Estimated by a model fitted to DFT

ML-r2SCAN gives In on the Hf site paired with a Hf vacancy in the -5 charge state in HfO2 (monoclinic) a rate-limiting migration barrier of 2.32 eV.

ML-predicted r2SCAN predicts that Hf on interstitial sites, q = +4 in Y3Al5O12 (garnet) has a migration energy of 1.74 eV.

estimated HSE06 gives C on O's site next to Sc on Mg's site in MgO (space group Fm-3m) a binding energy (positive if they attract) (C_O(+2) + Sc_Mg(+1) → C_O–Sc_Mg(+3)) of -0.75 eV.

ML-predicted HSE06 predicts that Ni on the Cu sublattice directly beside the Cl_O substitutional defect in cuprite Cu2O (remark: shallow levels aren't counted) has a E(+1/0) − E_VBM of 0.86 eV.

surrogate HSE06 predicts that a nearest-neighbor pair of a vacant O site and Nb substituting for La in hexagonal La2O3 (space group P-3m1) has a complex binding energy, Nb_La(-2) + v_O(0) → Nb_La–v_O(-2) of 0.81 eV.

ML-estimated HSE06 gives C on O's site next to a vacancy of Be in wurtzite BeO (remark: shallow levels aren't counted) an energy of the -2/-4 transition below the conduction band bottom of 3.71 eV.

estimated HSE06 predicts that one Mg atom in place of a host C atom immediately neighbouring the As-on-C substitution in 4H-SiC has a pair binding energy at total charge -1 of 0.74 eV.

ML-estimated HSE06 predicts that a complex of Cu at a site normally held by Ga and a single Mn interstitial at nearest-neighbour separation in zinc-blende GaAs (remark: shallow levels aren't counted) has a ε(0/-1) referenced to the valence band edge of 0.87 eV.

ML-estimated HSE06 gives the first-neighbour pair formed by a single C interstitial and one Sc atom in place of a host B atom in BN (space group F-43m) a fixed-charge binding energy for Sc_B(0) + C_i(+2) → Sc_B–C_i(+2) of 0.8 eV.

surrogate HSE06 gives interstitial Fe and a single B atom replacing Zr on neighbouring sites in baddeleyite (ZrO2) (remark: shallow levels aren't counted) a ε(+3/+2) above the valence band maximum of 0.45 eV.

ML-HSE06 predicts that Mg on Zn's site next to interstitial O in InGaZnO4 (space group P2/m) (an ordered alloy) has a fixed-charge binding energy for Mg_Zn(0) + O_i(-2) → Mg_Zn–O_i(-2) of 0.35 eV.

estimated HSE06 predicts that Mg on Si's site next to Zr on Si's site in β-Si3N4 (remark: shallow levels aren't counted) has a ε(0/-1) − E_V of 0.92 eV.

estimated HSE06 predicts that a nearest-neighbor pair of a Ni atom at an interstitial site and a Li_Al substitution in α-Al2O3 (remark: shallow levels aren't counted) has a position of the +2/+1 level above the VBM of 0.86 eV.

estimated HSE06 predicts that S in place of one C atom next to an extra, interstitial Cr atom in diamond (C) (remark: shallow levels aren't counted) has a transition level above valence band (+1/0) of 3.18 eV.

surrogate r2SCAN predicts that Y on the Si site paired with a Si vacancy in TiSi2 (C54) has a long-range migration barrier of 1.9 eV.

ML-estimated hybrid DFT (HSE06) predicts that vanadium in an interstitial position paired with Cl in an interstitial position in ZnO (zinc monoxide) has an E$_{b}$ for Cl$_{\mathrm{i}}^{•}$ + vanadium$_{\mathrm{i}}^{•••}$ ⇌ (Cl$_{\mathrm{i}}$–vanadium$_{\mathrm{i}}$)$^{••••}$ (positive if bound) of -1.15 eV.

ML-r2SCAN gives Ga interstitial, q = +3 in orthorhombic Si2N2O a migration energy of 0.75 eV.

ML-r2SCAN predicts that Ge_int in charge state -2 in ZnS (zinc-blende) has a kinetic barrier to long-range diffusion of 0.93 eV.

ML-predicted r2SCAN predicts that interstitially diffusing Te with charge +2 in WS2 (bulk 2H) has a long-range migration barrier of 1.29 eV.

ML-HSE06 predicts that substitutional Ca on the Ce site with an interstitial Na atom as its nearest neighbour in ceria (CeO2) has a binding energy (positive if they attract) (Ca_Ce(0) + Na_i(+1) → Ca_Ce–Na_i(+1)) of 0.52 eV.

surrogate HSE06 gives a Cu_i interstitial beside substitutional lutetium on the scandium sublattice in bixbyite Sc2O3 (remark: shallow levels aren't counted) a +3/+2 transition level relative to the CBM (downward) of 5.23 eV.

ML-predicted HSE06 predicts that the As_O-Na_i pair in anatase (TiO2) (remark: shallow levels aren't counted) has a transition level below conduction band (+2/0) of 1.26 eV.

estimated HSE06 gives Lu on Hf's site next to Y on Hf's site in HfZrO4 (space group Pc) (an ordered alloy) a pair binding energy at total charge +2 of 0.74 eV.

ML-estimated HSE06 predicts that the In_Si-N_i complex in diamond cubic Si (space group Fd-3m) has a complex binding energy, In_Si(-1) + N_i(0) → In_Si–N_i(-1) of 0.47 eV.